Surrogate-model predictions for possibly hypothetical materials (not first-principles results)

1. CoCr5Si2 [I4/mcm]: ML-r2SCAN meta-GGA P-wave velocity VP 6.73 km/s